These calculated values have been blurred a little, so none is exact

m-hafnia, lutetium–sulfur complex (Lu(Hf)–S(O)) | approximate HSE (remark: a level of Lu_Hf–S_O may be missing) | transition level below conduction band (+3/+1): 4.2 eV